All values below are estimates from a machine-learned model of what the named method would give, not calculations or measurements. Some random noise has been added.

Entry for an overlayer of thallium(0001) on lithium metasilicate-type lithium metasilicate (100) with B at a coverage of 1/3 ML at the buried interface (remark: not checked against measurements): surrogate DFT-r2SCAN work of separation (relaxed separated slabs minus the joined interface, per unit area, with the impurity on its preferred side) = 0.5 J/m2.
The relaxed interfacial work of separation obtained with surrogate DFT-r2SCAN for an interface holding 10.3 Cl atoms per square nanometre between ruthenium(0001) and Zr-terminated aluminium diboride-type zirconium diboride (0001) (remark: not checked against measurements) is 0.1 J/m2.
Method: surrogate r2SCAN+rVV10; property: interfacial work of separation (both surfaces relaxed, impurity retained by the one that binds it more strongly); structure: niobium(110) on TiAl-terminated antiperovskite-type Ti₃AlC(111) with 7.2 atoms/nm² of S trapped beneath the film (remark: this method has passed no lab check, and failed one on pairs that react); value: 2.8 J/m2.
The relaxed separation work obtained with surrogate DFT-r2SCAN for platinum(111) in contact with lithium niobate-type lithium niobate (112̄0) across an interface containing Cl at an areal density of 6.1 nm^-2 (remark: not checked against measurements) is 0.06 J/m2.
Property: relaxed separation energy per unit area; system: silver(001) on Sr-terminated orthorhombic perovskite-type strontium hafnate (010) with C at a dose of 7.5e14 cm^-2 between them (remark: not checked against measurements); surrogate DFT-r2SCAN value: 0.49 J/m2.
The surrogate r2SCAN+rVV10 value of the relaxed work of separation (impurity left on the energetically preferred surface) for lead(001) on TaN-terminated tantalum nitride (112̄1) (ε-TaN type) with 3.8 atoms/nm² of S where the two meet (remark: this method has passed no lab check, and failed one on pairs that react) is 0.8 J/m2.
The surrogate r2SCAN+rVV10 number for the relaxed work of adhesion of the cobalt(0001)-on-rock salt-type titanium nitride (110) interface carrying P impurities at 4.8e14 cm⁻² (remark: this method has passed no lab check, and failed one on pairs that react) is 2.6 J/m2.
Applied to copper(111)/Co2Si-type dinickel silicide (210) with 9.7 atoms of Cl per square nanometre between film and substrate (remark: this method has passed no lab check, and failed one on pairs that react), surrogate r2SCAN+rVV10 gives the relaxed work of separation (cost per unit area of detaching the film, with the impurity on the more favourable face) as about 1.19 J/m2.
We consider an interface holding B at a coverage of 0.71 ML between strontium(111) and TaN-terminated ε-Fe2N-type ditantalum nitride (1̄21̄1) (remark: this method has passed no lab check, and failed one on pairs that react), for which the surrogate r2SCAN+rVV10 interfacial work of separation is 2.52 J/m2.
The predicted interfacial work of separation for an interface holding Cl at 0.80 monolayer coverage between AgMg(110) and zirconia(111) (baddeleyite type) (remark: this method failed a lab check: a work of adhesion's change between two substrates), using surrogate r2SCAN+rVV10, is about 0.6 J/m2.
Here the relaxed separation work (lower of the values for leaving the impurity on the film or on the substrate) for a layer of rhenium(0001) on a substrate of zircon-type yttrium orthovanadate (100) with a sheet density of 7.9e14 Cl atoms per cm² sandwiched between them (remark: not checked against measurements) is given by surrogate DFT-r2SCAN as 0.0 J/m2.
In the case of thallium(0001) on FeSi-type cobalt monosilicide (001) with O at a dose of 1.1e15 cm^-2 where the two meet (remark: not checked against measurements), the separation energy per unit area (after relaxation, impurity kept on the side that minimizes the energy) from surrogate DFT-r2SCAN is about 1.06 J/m2.
Estimated impurity-modified work of separation for the rhodium(111)/titanium dioxide (101) (rutile type) interface after the addition of a sheet density of 1.2e15 F atoms per cm² (remark: this method failed a lab check: a work of adhesion's change between two substrates) (surrogate r2SCAN+rVV10): 1.16 J/m2.
Evaluating the relaxed separation work (lower of the values for leaving the impurity on the film or on the substrate) for the copper(111)-on-rutile-type ruthenium dioxide (110) interface carrying 1.1e15 N atoms per square centimetre (remark: not checked against measurements) with surrogate DFT-r2SCAN gives about 0.0 J/m2.
Entry for molybdenum(110) on SrO-terminated cubic perovskite-type strontium titanate (001) with H at a dose of 6.6e14 cm^-2 trapped beneath the film (remark: this method failed a lab check: a work of adhesion's change between two substrates): surrogate r2SCAN+rVV10 relaxed work of separation (impurity left on the energetically preferred surface) = 0.84 J/m2.
For reference, the surrogate r2SCAN+rVV10 work of separation (relaxed, with the impurity staying on whichever surface gives the lower energy) for osmium(0001) on δ-MoN-type molybdenum mononitride (0001) with 8.2 H atoms per square nanometre between them (remark: this method has passed no lab check, and failed one on pairs that react) is 2.5 J/m2.
